Formula & Space group & Functional & Interband ε2 (0.75 eV) \\
\hline
CuCo2In3La6 & P4/mnc, no. 128 & ML-DFT-r2SCAN & 46 \\
AgMgSb & Aem2 & ML-DFT-r2SCAN & 2.1 \\